# Neural-network predictions for possibly hypothetical materials (not simulated directly)

Calculations on Nb2Mn3Rh in C2/m, no. 12 with ML-r2SCAN meta-GGA yield a largest spin moment within a sphere of 3.23 μB.
Calculations on PbCuIn2I6 in R-3m, no. 166 with ML-r²SCAN+U+rVV10 yield a largest spin moment within a sphere of 0.77 μB.
Calculations on CoMn2Se4 in Imma, no. 74 with ML-r2SCAN meta-GGA yield a largest spin moment within a sphere of 4.08 μB.
With ML-r²SCAN+rVV10, we obtain for Eu4Fe2S4I5 in I4/m, no. 87 a largest spin moment within a sphere of 6.74 μB.
Calculations on MnGeBO5 in Cmme, no. 67 with ML-r²SCAN+U yield a largest spin moment within a sphere of 3.37 μB.
Calculations on VSn3Sb4O16 in Cmcm with ML-r²SCAN+U yield a largest spin moment within a sphere of 1.49 μB.
Calculations on SrPu2Br8 in P-1 with ML-r²SCAN+U yield a largest spin moment within a sphere of 4.80 μB.
With ML-r2SCAN meta-GGA, we obtain for Ba2Cu(PO4)2 in C2/m, no. 12 a largest spin moment within a sphere of 0.67 μB.
Calculations on BaK2CoO2 in I4/mmm, no. 139 with ML-r2SCAN meta-GGA yield a largest spin moment within a sphere of 1.72 μB.
With ML-r2SCAN meta-GGA, we obtain for Ni4GeN in C2/c, no. 15 a largest spin moment within a sphere of 0.28 μB.
With ML-r2SCAN meta-GGA, we obtain for Cu2MnAl-type Ti2MnAl a largest spin moment within a sphere of 1.11 μB.
With ML-r2SCAN meta-GGA, we obtain for Hf2Ni3Zn2 in R-3m, no. 166 a largest spin moment within a sphere of 0.24 μB.
Calculations on MgCo4Ga5 in P4/mmm, no. 123 with ML-r2SCAN meta-GGA yield a largest spin moment within a sphere of 0.90 μB.
With ML-r2SCAN meta-GGA, we obtain for ScTi2Zn2Cu2Sn in F-43m, no. 216 a largest spin moment within a sphere of 0.77 μB.
With ML-r2SCAN meta-GGA, we obtain for La3Co3Mg in Cmcm, no. 63 a largest spin moment within a sphere of 1.53 μB.
With ML-r²SCAN+U, we obtain for Be3Mn4Sn3O12Se in P-43n, no. 218 a largest spin moment within a sphere of 4.12 μB.
Calculations on UIrB4 in Pbam, no. 55 with ML-r2SCAN meta-GGA yield a largest spin moment within a sphere of 1.68 μB.
With ML-r2SCAN meta-GGA, we obtain for Ca2Al2Ni6Ge6Rh in P-4m2 a largest spin moment within a sphere of 0.36 μB.
Calculations on Mg2Fe3As2 in P21/c with ML-r2SCAN meta-GGA yield a largest spin moment within a sphere of 2.82 μB.
Calculations on TiReMnSi2 in C2/m, no. 12 with ML-r2SCAN meta-GGA yield a largest spin moment within a sphere of 2.33 μB.
With ML-r2SCAN meta-GGA, we obtain for SrVTeO6 in P-31c, no. 163 a largest spin moment within a sphere of 0.72 μB.
With ML-r2SCAN meta-GGA, we obtain for Zr5VGa2 in P-4m2, no. 115 a largest spin moment within a sphere of 1.95 μB.
Calculations on Ni2TiF8 in C2/m, no. 12 with ML-r²SCAN+U yield a largest spin moment within a sphere of 1.76 μB.
With ML-r2SCAN meta-GGA, we obtain for LiCaTl2CuF14 in P-1, no. 2 a largest spin moment within a sphere of 0.88 μB.